Surrogate-model predictions

| formula | space group | case | functional | migration barrier [eV] |
|---|---|---|---|---|
| SiC | P63mc | Hf migration by the interstitial mechanism, 4H, charge +1 | ML-estimated DFT-r2SCAN | 2.16 |